Within ML-r2SCAN+rVV10, La(001) on Ta-ended Ta2B(001) (CuAl2 structure) (remark: this method failed a lab check) is found to have a work of separation (WoS) of 2.67 J/m². Within ML-r2SCAN+rVV10, La$_2$O$_3$(0001) with an Al$_3$Sc(111) overlayer (remark: this method failed a lab check) is found to have a work of separation (WoS) of 1.08 J/m².